These calculated values have been blurred a little, so none is exact.

Next is Sb2Te3 on SnS2 (remark: unreliable, as it has next to no gap), where approximate r²SCAN+rVV10 with HSE06 band edges puts the ΔE$_c$ (Sb$_2$Te$_3$ relative to SnS$_2$) at 0.60 eV.
In the approximate r²SCAN+rVV10 with HSE06 band edges description of PdS2 on SnSe2, the ΔE$_c$ (PdS$_2$ relative to SnSe$_2$) is about 1.1 eV.
Evaluating the ΔE$_c$ (WTe$_2$ relative to WSSe) for a bilayer with tungsten ditelluride on top of WSSe with approximate r²SCAN+rVV10 with HSE06 band edges gives -0.45 eV.
The approximate r²SCAN+rVV10 with HSE06 band edges ΔE$_c$ (SrFI relative to HfS$_2$) for a bilayer with SrFI on top of hafnium disulfide is 3.02 eV.
If approximate r²SCAN+rVV10 with HSE06 band edges is used for PtSe2 on BiClTe, the resulting ΔE$_c$ (PtSe$_2$ relative to BiClTe) is about 0.74 eV.
Within the approximate r²SCAN+rVV10 with HSE06 band edges approximation, the ΔE$_c$ (CdPSe$_3$ relative to BiTeBr) for CdPSe3 on BiTeBr takes the value 2.1 eV.
The approximate r²SCAN+rVV10 with HSE06 band edges result for the ΔE$_c$ (MoSeTe relative to WSe$_2$) of a bilayer with MoSeTe on top of tungsten diselenide is 0.4 eV.
For a bilayer with bismuth oxychloride on top of zirconium nitride bromide, the ΔE$_c$ (BiOCl relative to ZrNBr) at the approximate r²SCAN+rVV10 with HSE06 band edges level of theory is about -0.61 eV.
For reference, the approximate r²SCAN+rVV10 with HSE06 band edges ΔE$_c$ (PbBi$_2$Te$_4$ relative to SnS$_2$) for a bilayer with PbBi$_2$Te$_4$ on top of tin disulfide is -0.2 eV.
